| Formula | Space group | Case | Method | Remark | Result |
|---|---|---|---|---|---|
| C3 Ca2 Hf16 N16 Np1 | P2/m | neutral nitrogen vacancy defect, N-rich | ML-r2SCAN | - | energy of formation 3.14 eV |
| wolframite InNbO4 | - | substitutional tungsten on the niobium site | ML-DD-RSH-CAM | further charges may be stable | charge-state transition level (0/−1) referenced to the VBM 5.05 eV |
| Cs5 I2 N7 Ti3 Zn3 | P-1 | - | ML-r2SCAN | - | formation energy per atom -0.95 eV atom⁻¹ |
| stack of two YAs3 monolayers | - | - | ML-r2SCAN+rVV10 | this method failed a lab check | interlayer separation energy 0.378 J/m² |